# Neural-network predictions for materials that may not exist

amorphous Hf77Si13Co10 oxide; ML-DFT-r2SCAN (remark: a learned potential made the glass); static relative permittivity εr: 16
amorphous Bi39Ta38Ti15Zr8 oxide; ML-DFT-r2SCAN (remark: a learned potential made the glass); static relative permittivity εr: 25
amorphous strontium-germanium-selenium (12 at.% Sr, 33 at.% Ge and 55 at.% Se); ML-DFT-r2SCAN (remark: a learned potential made the glass); static relative permittivity εr: 13
amorphous Si27.4Al7.5La6.6O23.4N35.1; ML-DFT-r2SCAN (remark: a learned potential made the glass); static relative permittivity εr: 11
amorphous boron trioxide; ML-DFT-r2SCAN (remark: a learned potential made the glass); static relative permittivity εr: 3.7
amorphous zirconium-silicon (26 at.% Zr and 74 at.% Si); ML-DFT-r2SCAN (remark: a learned potential made the glass); static relative permittivity εr: 18
amorphous Y24.2Mg19.8O56; ML-DFT-r2SCAN (remark: a learned potential made the glass); static relative permittivity εr: 16
amorphous Si53Mg36Zr11 oxide; ML-DFT-r2SCAN (remark: a learned potential made the glass); static relative permittivity εr: 8
amorphous Zr15.2Bi9.5Pb9.1Ti4.2O62; ML-DFT-r2SCAN (remark: a learned potential made the glass); static relative permittivity εr: 24
amorphous Sb73B11Al9Ti7 oxide; ML-DFT-r2SCAN (remark: a learned potential made the glass); static relative permittivity εr: 14
amorphous In25Ge10.4Zn3.1O61.5; ML-DFT-r2SCAN (remark: a learned potential made the glass); static relative permittivity εr: 14
amorphous In38Lu4.2O46.8N11; ML-DFT-r2SCAN (remark: a learned potential made the glass); static relative permittivity εr: 18
amorphous SiC0.316N0.439 (2.818 g/cm3); ML-DFT-r2SCAN (remark: a learned potential made the glass); static relative permittivity εr: 13
amorphous In74Sn23Si3 oxide; ML-DFT-r2SCAN (remark: a learned potential made the glass); static relative permittivity εr: 16
amorphous Si43Ba32Sr13Al12 oxynitride with 44% N; ML-DFT-r2SCAN (remark: a learned potential made the glass); static relative permittivity εr: 12
amorphous zinc-silicon-hydrogen (8 at.% Zn, 82 at.% Si and 10 at.% H, 2.235 g/cm3); ML-DFT-r2SCAN (remark: a learned potential made the glass); static relative permittivity εr: 16
amorphous Si21Te5.9Na5.5Al4.4O63.2; ML-DFT-r2SCAN (remark: a learned potential made the glass); static relative permittivity εr: 6.2
amorphous Ge17In22Te61; ML-DFT-r2SCAN (remark: a learned potential made the glass); static relative permittivity εr: 24
amorphous Hf18.8Si8.4Ta5.2O67.5; ML-DFT-r2SCAN (remark: a learned potential made the glass); static relative permittivity εr: 13
amorphous Ga23.6In16.4O60; ML-DFT-r2SCAN (remark: a learned potential made the glass); static relative permittivity εr: 13
amorphous germanium-arsenic-antimony-selenium (7 at.% Ge, 7 at.% As, 6 at.% Sb and 80 at.% Se); ML-DFT-r2SCAN (remark: a learned potential made the glass); static relative permittivity εr: 10
amorphous W41In33Ge26 oxide; ML-DFT-r2SCAN (remark: a learned potential made the glass); static relative permittivity εr: 10
amorphous tin-silicon-tellurium-selenium (9 at.% Sn, 16 at.% Si, 12 at.% Te and 63 at.% Se); ML-DFT-r2SCAN (remark: a learned potential made the glass); static relative permittivity εr: 10
amorphous germanium-arsenic-antimony-tellurium (23 at.% Ge, 17 at.% As, 22 at.% Sb and 38 at.% Te); ML-DFT-r2SCAN (remark: a learned potential made the glass); static relative permittivity εr: 33
amorphous Si21.9Sr13B5.7O47.5N11.9; ML-DFT-r2SCAN (remark: a learned potential made the glass); static relative permittivity εr: 8
amorphous Al19.8Pb6.6Zr6.6Si5.8O61.2; ML-DFT-r2SCAN (remark: a learned potential made the glass); static relative permittivity εr: 12
amorphous In21.2Zn16.5Sn4.7O57.6; ML-DFT-r2SCAN (remark: a learned potential made the glass); static relative permittivity εr: 15
amorphous Hf23.6Ta11.1O45.7N19.6; ML-DFT-r2SCAN (remark: a learned potential made the glass); static relative permittivity εr: 23
amorphous Sn22Zn11.4Ga4.5O62.1; ML-DFT-r2SCAN (remark: a learned potential made the glass); static relative permittivity εr: 14
amorphous Hf14.8Ti13.7Al5.8O65.7; ML-DFT-r2SCAN (remark: a learned potential made the glass); static relative permittivity εr: 20
amorphous Sr43.3Y5.4O51.3; ML-DFT-r2SCAN (remark: a learned potential made the glass); static relative permittivity εr: 14
amorphous indium-hafnium-tellurium (31 at.% In, 22 at.% Hf and 47 at.% Te); ML-DFT-r2SCAN (remark: a learned potential made the glass); static relative permittivity εr: 25